Machine-learned estimates follow: all values approximate what the named method would give, and none is a calculation or measurement. Some random noise has been added.

Note on an interstitial Zr atom added to a vacancy decorated with three Mg on adjacent substitutional sites in germanium (remark: all defects neutral): binding energy of the added interstitial with ML-predicted HSE06 is 2.1 eV.
With ML-predicted HSE06, the total binding energy (fully separated minus clustered, neutral charge states throughout) for a single BiGa2V defect in Si is 4.9 eV.
ML-predicted HSE06 | the N_i defect bound to the As2V cluster in germanium | capture energy (drop in energy on adding one neutral interstitial to the neutral cluster) | 1.8 eV
For the pairwise binding energy for an extra Ta atom between lattice sites in the first coordination shell of Ba on the Si sublattice in SiGe (F-43m) (remark: all defects neutral), the ML-predicted HSE06 value is 2.2 eV.
For one Ga atom in place of a host Ge atom paired with an interstitial B atom at nearest-neighbour distance in germanium, we find the ML-predicted HSE06 binding energy (separated minus paired, all defects neutral) to be 0.7 eV.
For the vacancy-dopant cluster C2Be2V in Ge (Fd-3m), ML-predicted HSE06 gives the total binding energy (neutral cluster relative to all its separate neutral parts, positive if bound) as 1.5 eV.
